Machine-learning estimates, not calculations

[estimated hybrid DFT (HSE06)] Si, Au(Si)-Au(Si) complex (remark: shallow levels aren't counted): E_CBM - E(0/1+) = 1.07 eV